Calculated results with some random noise added

## polar orthorhombic hafnium(IV) oxide (Pca21), Si–O defect pair (Si(Hf)–O(i))
approximate HSE06 results
remark: some electrons of Si_Hf–O_i(-4) may be the host's own
(2-/4-) defect level above the top of the valence band: 5.38 eV

## wurtzite AlN (P63mc), Ga on Al's site next to a vacancy of Al
approximate HSE06 results
remark: Ga_Al–v_Al can rearrange into a lower defect
(-/2-) defect level above the top of the valence band: 2.43 eV

## α-Al2O3 (R-3c), Ca on Al's site next to Zr on Al's site
approximate HSE06 results
(-/2-) defect level above the top of the valence band: 7.55 eV

## monoclinic zirconium(IV) oxide (P21/c), Ca–Sc defect pair (CaZr–ScZr)
approximate HSE06 results
remark: the host may rearrange around Ca_Zr–Sc_Zr(-1)
(-/3-) defect level above the top of the valence band: 1.56 eV

## monoclinic HfZrO4 (hafnium zirconate) (Pc), Sc–Y defect pair (ScHf–YHf), ordered alloy
approximate HSE06 results
remark: the host may rearrange around Sc_Hf–Y_Hf(+2); the host may rearrange around Sc_Hf–Y_Hf(+1)
(2+/+) defect level above the top of the valence band: -0.02 eV

## molybdenite (moly disulfide) (P63/mmc), Re–Se defect pair (ReMo–SeS)
approximate HSE06 results
(0/-) defect level above the top of the valence band: 1.23 eV

## wurtzite gallium mononitride (P63mc), Al–N defect pair (Al(Ga)–N(i))
approximate HSE06 results
(+/0) defect level above the top of the valence band: 1.56 eV

## elemental silicon-I, Zn–Ni defect pair (Zn(Si)–Ni(i))
approximate HSE06 results
(0/-) defect level above the top of the valence band: 0.52 eV